triclinic CoTa3(PO4)6 in P1, at 300 K | ML-r²SCAN+U | percent 4-phonon contribution to τ⁻¹ of heat-carrying phonons: 35
BaB2C6 in Fmm2 | ML-r²SCAN shifted to the HSE06 gap | direct absorption onset at α = 10 μm⁻¹: 1.4 eV